1. Fe3BiSe3S [I-4c2], Bi and Fe on each other's sites, charge: 0: ML-DFT (r2SCAN) energy to exchange two nearby atoms 1.4 eV
2. tetragonal Hf4NiIr3 [I4/mmm, No. 139], pair of Ni_Ir and Ir_Ni antisite defects, charge: 0: ML-DFT (r2SCAN) energy to exchange two nearby atoms -0.2 eV